Surrogate-model predictions

compound & space group & case & functional & result \\
\hline
wurtzite GaN & - & sodium interstitial beside sulfur substituting for nitrogen & ML-estimated HSE06 & equilibrium binding energy at the valence band's top -0.42 eV \\
HfZrO4 & Pc & barium substituting for hafnium next to tantalum on the hafnium site, an ordered alloy & estimated HSE06 & charge-conserving binding energy for Ba_Hf(-2) + Ta_Hf(-2) → Ba_Hf–Ta_Hf(-4) -0.17 eV \\
monoclinic HfO2 & P21/c & Li_Hf-Nb_Hf complex & surrogate HSE06 & reaction energy gain for Li_Hf(-3) + Nb_Hf(+1) → Li_Hf–Nb_Hf(-2) 1.01 eV \\
wurtzite AlN & - & Ag on Al's site next to Ge on Al's site & ML-predicted HSE06 & binding energy of the complex formed via Ag_Al(-2) + Ge_Al(+1) → Ag_Al–Ge_Al(-1) 1.11 eV \\
theta-Al2O3 & - & La on Al's site next to interstitial H & ML-estimated HSE06 & binding energy (positive if they attract) (Fermi level at the conduction band's bottom) 0.26 eV \\
4H-SiC & P63mc & nearest-neighbor pair of a sodium interstitial and barium replacing a silicon atom & ML-predicted HSE06 & binding energy of the +2 complex 0.23 eV \\
InGaZnO4 & P2/m & Re at a site normally held by Ga paired with substitutional Ca on the Ga site at nearest-neighbour distance, an ordered alloy & estimated HSE06 & binding energy (positive if they attract) (Ca_Ga(-1) + Re_Ga(+2) → Ca_Ga–Re_Ga(+1)) 0.85 eV \\
bixbyite In2O3 & - & Zn on the In sublattice and a single As atom replacing In side by side & surrogate HSE06 & binding energy (positive if they attract) (between neutral defects) 2.2 eV \\
germanium & - & Ru_Ge-Si_Ge complex & ML-predicted HSE06 & neutral binding energy -0.01 eV \\
cubic Sc2O3 & Ia-3 & La in place of one Sc atom paired with W on the Sc site & surrogate HSE06 & binding energy of the neutral pair 0.29 eV \\
zinc-blende CdTe & F-43m & Ge on the Cd site next to a Be interstitial & estimated HSE06 & binding energy (positive if they attract) (Ge_Cd(0) + Be_i(+2) → Ge_Cd–Be_i(+2)) 0.59 eV \\
cubic BN & - & carbon substituting for boron next to magnesium substituting for boron & ML-estimated HSE06 & Fermi-level-dependent binding energy at mid-gap 1.15 eV \\